Approximate values: calculated results with some random noise added.

The value we adopt for the approximate PBE0 (2-/-) charge transition level above the VBM of a pair made of a silicon monovacancy and zirconium incorporated on the silicon sublattice (V(Si)–Zr(Si)) in alpha-quartz SiO₂ (P3₂21, no. 154) (remark: Zr_Si–v_Si(-2) can rearrange into a lower defect; Zr_Si–v_Si(-2) may not be converged; Zr_Si–v_Si can rearrange into a lower defect) is 6.44 eV.
Note on a pair made of titanium incorporated on the silicon sublattice and germanium incorporated on the silicon sublattice (Ti(Si)–Ge(Si)) in beta-Si₃N₄: (-/0) charge transition level above the VBM with approximate PBE0 is 3.9 eV.
Property: 3D migration barrier; system: diffusion of gold-site germanium via gold vacancies in fcc Au (Fm3̄m, no. 225); approximate r²SCAN value: about 0.1 eV.
The approximate HSE06 energy for Ga-site substitution in the GaAs interior with respect to the main interfacial site for substitutional Mg on the Ga or In site at the In₀.₅Ga₀.₅P/GaAs(001) heterointerface (incorporated dose: 1.56x10^14 at/cm2) is 0.13 eV.
The interfacial segregation energy relative to bulk GaAs that approximate r²SCAN assigns to substitutional Be on the Al or Ga site at the AlAs/GaAs(001) heterointerface (incorporated dose: 1.56x10^14 at/cm2) is about 0.02 eV.
The energy of the highest-lying transition state in which the impurity atom moves for Y migration by the vacancy mechanism in ZrO2 (P21/c, monoclinic, on Zr's site, paired with a vacancy of Zr, charge -5) (remark: The guest and the vacancy have formal charges of one sign, so they may repel, and be kept together only by the definition), according to approximate HSE06, is about 2.90 eV.
In approximate PBE0, the binding energy of the complex for C(O)•••• + Ga(Al)× ⇌ (C(O)-Ga(Al))•••• (isolated defects minus complex) associated with a pair made of gallium incorporated on the aluminum sublattice and carbon incorporated on the oxygen sublattice (Ga(Al)–C(O)) in alpha-Al₂O₃ (remark: C_O–Ga_Al(+4) may not be converged; C_O(+4) may not be converged) is about 0.0 eV.
With approximate r²SCAN+rVV10, the work of separation for Ti₂InN (0001)/NbSb₂ (101̄) is about 2.20 J/m².
